amorphous strontium phosphorus oxide (P/(Sr+P) = 0.29); ML-r²SCAN+rVV10 (remark: a learned potential made the glass); Young's modulus: 53 GPa
B6O12Ra2Zn [R-3], (11-20) surface plane, from the bulk band edges; ML-DFT (r2SCAN); ionization potential: 6.47 eV
HSc [Pm-3m], neutral V_Sc center, Sc-rich; ML-DFT (r2SCAN); formation energy: 1.95 eV
Sc3Hg2Pd20Au4 [P63/m], Pd and Sc on each other's sites, charge: 0; ML-DFT (r2SCAN); energy to exchange two nearby atoms: 0.96 eV
CdGa2S4 [I-4], S_Cd center; ML-r²SCAN with HSE06 band edges (remark: further charges may be stable); transition level above valence band (0/-1): 1.97 eV
P4/mcc NbTe4(100) on Fm-3m LaP(100); ML-r²SCAN+rVV10 with HSE06 band edges (remark: this method failed a lab check); electron barrier: -0.03 eV
AsBa2Pt8 [Amm2], (001) surface plane; ML-DFT (r2SCAN); work function: 3.58 eV
La0.5Y0.5ScO3/Ba0.5Pb0.5ZrO3 on SrHf0.75Ti0.25O3(001); an ML model of a dielectric-dependent hybrid + SOC (remark: this method failed a lab check); hole barrier from the first layer into the second: -0.57 eV
KLi2AsO4 [Pmn21]; ML-DFT (r2SCAN); electronic permittivity: 2.56
PdTe contact to Ge(111); ML-r²SCAN with HSE06 band edges (remark: this method failed a lab check); electron barrier: 0.67 eV
Al2IrSr [Cmcm]; ML-DFT (r2SCAN); formation energy: -0.71 eV/atom
Mn2TeS [Cm]; ML-DFT (r2SCAN); electron effective mass: 1.75 m_e
ZrMnNiAl5 [I4mm]; ML-hybrid DFT (HSE06); estimated band gap: 0.00 eV
Ru4VZr5 [P4/mmm], (211) surface plane; ML-DFT (r2SCAN); work function: 3.54 eV
AlAsSb (Sb fraction 0.1875)/InAlP (In fraction 0.5) heterojunction, strained to In0.9375Al0.0625P (001); ML-HSE06 + SOC (remark: this method failed a lab check); electron barrier from the first layer into the second: -0.07 eV
AlMo4Tc3W6 [P4/mmm], (001) surface plane; ML-DFT (PBEsol); surface energy: 2.79 J/m2
C13H17As3O4 [P-1]; ML-r²SCAN+rVV10; hole mass: 7.9 m_e
Ca2I2Te [R-3m], (10-110) surface plane; ML-r²SCAN+rVV10; ionization potential: 5.69 eV
InO6RhSr3 [R-3c], N_O center, in the growth that favours it most; ML-r²SCAN with HSE06 band edges (remark: further charges may be stable); formation energy with Fermi level in mid gap: 2.96 eV
Hf5Sn3 [Pmma]; ML-DFT (r2SCAN); plasma frequency: 2.58 eV
ordered In0.5Ga0.5N [I-42d], paired Ga-on-In and In-on-Ga antisites, charge: 0; ML-r²SCAN+rVV10; energy to exchange two nearby atoms: 0.26 eV
ML PtTe2 supported on Pt(110); ML-r²SCAN+rVV10; unrelaxed work of separation: 2.17 J/m²
amorphous P31Si6Sb63; ML-r²SCAN+rVV10 (remark: a learned potential made the glass); formation energy: 0.13 eV/atom
ordered Mg0.5Zn0.5Se [I-42d], Al_Zn center; ML-hybrid DFT (HSE06) (remark: further charges may be stable); transition level above valence band (+1/0): 3.05 eV
amorphous Mo45Al30N25 oxide; ML-DFT (r2SCAN) (remark: a learned potential made the glass); static dielectric constant: 8.3
C4GaHf4Ni4Sn [P3m1]; ML-DFT (r2SCAN); plasma frequency: 3.12 eV
Bi4Ca6Hf3O24Ti3 [Pc]; ML-r²SCANh; estimated band gap: 3.67 eV
AlBCo [Pnma]; ML-DFT (r2SCAN); resistivity at 300 K: 22.2 μΩ cm
Sc3Fe [Pnma], (310) surface; ML-DFT (r2SCAN); work function: 3.18 eV
ML PtSe2 supported on Ag(111); ML-r²SCAN+rVV10 with HSE06 band edges (remark: this method failed a lab check); electron barrier: 0.73 eV
B0.6Hf0.4O1.46N0.16/Si heterojunction; ML-r²SCAN with hybrid band edges (remark: a learned potential made the glass; this method failed a lab check); electron barrier: 1.93 eV
AsF5Mg [C2/c], (111) surface plane; ML-r²SCAN+rVV10; surface energy: 0.39 J/m2